# Output of a DFT surrogate for materials that may not exist

[ML-r2SCAN+rVV10] two-layer Na2Pd(OH)6 (remark: this method failed a lab check): work of separation = 0.602 J/m²
[ML-r2SCAN+rVV10] two-layer Hf3Br8 (remark: this method failed a lab check): work of separation = 0.227 J/m²
[ML-r2SCAN+rVV10] two-layer SnCl2 (remark: this method failed a lab check): work of separation = 0.247 J/m²
[ML-r2SCAN+rVV10] two-layer Nb3Br8 (remark: this method failed a lab check): work of separation = 0.235 J/m²
[ML-r2SCAN+rVV10] two-layer CsHg5Cl11 (remark: this method failed a lab check): work of separation = 0.375 J/m²
[ML-r2SCAN+rVV10] two-layer TiONi (remark: this method failed a lab check): work of separation = 0.412 J/m²
[ML-r2SCAN+rVV10] bilayer BaSb2F12 (remark: this method failed a lab check): work of separation = 0.284 J/m²
[ML-r2SCAN+rVV10] bilayer La2O3 (remark: this method failed a lab check): work of separation = 0.384 J/m²
[ML-r2SCAN+rVV10] two-layer GaSiTe3 (remark: this method failed a lab check): work of separation = 0.271 J/m²
[ML-r2SCAN+rVV10] bilayer OsTiSe4 (remark: this method failed a lab check): work of separation = 0.353 J/m²
[ML-r2SCAN+rVV10] bilayer NbNiTe5 (remark: this method failed a lab check): work of separation = 0.351 J/m²
[ML-r2SCAN+rVV10] two-layer TaTe4Cl (remark: this method failed a lab check): work of separation = 0.308 J/m²